# Predictions of a model fitted to DFT

crystal	symmetry	system	functional	remark	result
PdAuRhMg	P2/m	-	ML-r²SCAN	-	ħω_p 4.65 eV
In2Zn2O5	P63/mmc	zinc hopping between interstitial positions, ion charge: 2, path: the easiest	ML-HSE06 on a learned potential's paths	-	E_m 0.81 eV
a-BCH (atomic ratio B:C:H = 27:40:33, 2.288 g/cc)	-	-	ML-r²SCAN	a learned potential made the glass	ε(0) 9.8
ZnxCd1−xSe (x = 0.375)/ZnSe, strained to InP (001)	-	-	ML-HSE06 + spin-orbit coupling	this method failed a lab check	conduction band lineup (ZnSe measured from Zn0.375Cd0.625Se) 0.49 eV
a-Hf0.49Si0.26Ta0.25O2.12	-	-	ML-r²SCAN+rVV10	a learned potential made the glass	elastic modulus (E) 102 GPa
a-Hf0.59Zr0.27Al0.09Ca0.05O1.91	-	-	ML-r²SCAN with HSE06's shift	a learned potential made the glass; this method failed a lab check	predicted Tauc optical gap 5.35 eV
Sn3LiCN3	Cmc21	-	ML-r²SCAN	-	average electron effective mass 0.194 m_0
C12H10Cl2Mo2O6	P-1	-	ML-HSE	-	predicted VBM–CBM gap 3.58 eV
rock-salt magnesia	-	cobalt incorporated on the magnesium sublattice	ML-HSE	further charges may be stable	(-/0) defect level above the top of the valence band 5.14 eV
SnO monolayer/AuIn2(111)	-	-	ML-r²SCAN+rVV10 with HSE06 band edges	this method failed a lab check	Schottky barrier to the conduction band 1.69 eV
SrCu2Ir2O6Cl2	P21	-	ML-r²SCAN+U	-	predicted VBM–CBM gap 0.32 eV
W(110) on TaSi2(0001) (C40 structure)	-	-	ML-r²SCAN+rVV10	this method failed a lab check	work of interfacial separation per unit area 5.44 J m-2
ZnPtIrSc	F-43m	-	ML-r²SCAN	-	B_0 190 GPa
Os/AlGaN2(10-10) metal-semiconductor junction	-	-	ML-r²SCAN	-	interfacial energy 3.47 J m-2
InLuN2	P3m1	interstitial nitrogen	ML-HSE	further charges may be stable	(-/0) defect level above the top of the valence band 1.36 eV
Ta2Al2BeO9	Cc	-	ML-r²SCAN	-	B_0 211 GPa
NaH2AsO4	Pna21	-	ML-r²SCAN	-	low-frequency dielectric constant 5.39
SnSe2 monolayer/Ag(100)	-	-	ML-r²SCAN+rVV10 with HSE06 band edges	this method failed a lab check	Schottky barrier to the conduction band 0.01 eV
W(110) coating on V-terminated cubic perovskite-structured SrVO3(001)	-	-	ML-r²SCAN+rVV10	this method failed a lab check	work of interfacial separation per unit area 3.30 J m-2
Al6Pt9Si10	R3m	neutral missing platinum atom, Pt-rich limit	ML-r²SCAN	-	energy of formation 1.11 eV
(Ac,Zr)O_x-inserted amorphous SiO2/HfO2 (inserted cations: 75% Ac, 25% Zr)	-	-	ML-r²SCAN	a learned potential made the glass; this method failed a lab check; the HfO2 is largely crystalline	gate threshold voltage shift -0.507 V
MnZrLuP6	Pmma	-	ML-r²SCAN	-	predicted VBM–CBM gap 0.00 eV
ThMo6Se8	R-3	Se on Mo's site	ML-r²SCAN+rVV10 with HSE06 band edges	further charges may be stable	(-/0) defect level above the top of the valence band 0.77 eV
AlInZnTe3S	P1	-	ML-r²SCAN+rVV10	-	average electron effective mass 0.32 m_0